# Surrogate-model predictions (not first-principles results)

Within ML-r²SCAN, Ti4MnGe [P4/mmm, #123] is found to have an interband ε2 (1.25 eV) of 32.2.
Al3RhIn3Ge2 [P-62m, #189] was studied in ML-r²SCAN, where its highest plasma frequency equals 5.15 eV.
VNb3Mg12 [P4/mmm, #123] was studied in ML-r²SCAN, where its resistivity times mean free path equals 27.6 ×10⁻¹⁶ Ω m².
IrLa4 [P21/c] was studied in ML-r2SCAN+rVV10, where its elastic constant (C33) equals 53 GPa.
Within ML-r2SCAN+rVV10, Pd20Te7(10-11)/K2HgO2(110) is found to have a shortest distance across of 2.12 Å.
Gd2W2O7 [I41/a] was studied in ML-r2SCAN+U, where its electron mass (in the ab plane) equals 1.52 m_e.
Within ML-r²SCAN, Sn6IrGa5 [Immm, #71] is found to have a universal anisotropy index of 1.48.
Within ML-r2SCAN+rVV10, Y6TeAsPSe3 [P3m1, #156] is found to have a mean interband ε2 from 800 to 2500 nm of 17.4.